formula  space group  method  resistivity at 300 K [μΩ cm]
Sc₃Al₆B₂Ru₈  Cmmm, No. 65  ML-DFT (r2SCAN)  43.2
Hf₃Si₃MoW₂  P4mm, No. 99  ML-DFT (r2SCAN)  30.9